Approximate values: calculated results with some random noise added.

Q: What is the approximate r2SCAN+rVV10 with HSE06 band edges electron barrier from the lower sheet into the upper for a tungsten disulfide/molybdenum ditelluride van der Waals heterostructure? A: -0.19 eV.
Applied to WSeS on SnS2, approximate r2SCAN+rVV10 with HSE06 band edges gives the electron barrier from the lower sheet into the upper as about 0.52 eV.
Note that the approximate r2SCAN+rVV10 with HSE06 band edges electron barrier from the lower sheet into the upper for MoSSe on PtSSe is about -0.07 eV.
When a MoSi2N4/tin disulfide van der Waals heterostructure is treated with approximate r2SCAN+rVV10 with HSE06 band edges, the electron barrier from the lower sheet into the upper is 1.37 eV.
This section concerns SnS on Cu2WS4, whose electron barrier from the lower sheet into the upper in approximate r2SCAN+rVV10 with HSE06 band edges is 0.49 eV.
Turning to a MoxW1−xTe2 (x = 0.75)/lead iodide van der Waals heterostructure, the approximate r2SCAN+rVV10 with HSE06 band edges electron barrier from the lower sheet into the upper amounts to about 0.3 eV.
The predicted electron barrier from the lower sheet into the upper for a WTeSe/PbFI van der Waals heterostructure, using approximate r2SCAN+rVV10 with HSE06 band edges, is 0.13 eV.
Within approximate r2SCAN+rVV10 with HSE06 band edges, the electron barrier from the lower sheet into the upper for a PtTeS/WSTe van der Waals heterostructure (remark: unreliable, as it has next to no gap) comes to -1.8 eV.
Evaluating the electron barrier from the lower sheet into the upper for MoSe2 on ZrS2 with approximate r2SCAN+rVV10 with HSE06 band edges gives about 1.2 eV.
Question: For a Bi2Te2Se/hafnium nitride bromide van der Waals heterostructure, what is the electron barrier from the lower sheet into the upper in approximate r2SCAN+rVV10 with HSE06 band edges? Answer: -1.01 eV.
The table lists the approximate r2SCAN+rVV10 with HSE06 band edges electron barrier from the lower sheet into the upper for ZrSSe on WSe2 as about -1.40 eV.
With the approximate r2SCAN+rVV10 with HSE06 band edges functional, the electron barrier from the lower sheet into the upper for a scandium oxybromide/magnesium bromide van der Waals heterostructure works out to -1.22 eV.
This section concerns a PtTeSe/tin monosulfide van der Waals heterostructure, whose electron barrier from the lower sheet into the upper in approximate r2SCAN+rVV10 with HSE06 band edges is about -1.18 eV.
The electron barrier from the lower sheet into the upper that approximate r2SCAN+rVV10 with HSE06 band edges assigns to Mo0.25W0.75Se2 on ZrS2 is 1.12 eV.
Within approximate r2SCAN+rVV10 with HSE06 band edges, the electron barrier from the lower sheet into the upper for SnSe on ZnPS3 comes to 0.72 eV.
When a ZrSSe/MoSSe van der Waals heterostructure is treated with approximate r2SCAN+rVV10 with HSE06 band edges, the electron barrier from the lower sheet into the upper is about -1.0 eV.
The approximate r2SCAN+rVV10 with HSE06 band edges result for the electron barrier from the lower sheet into the upper of a bismuth oxychloride/SnSb2Te4 van der Waals heterostructure is about 0.1 eV.
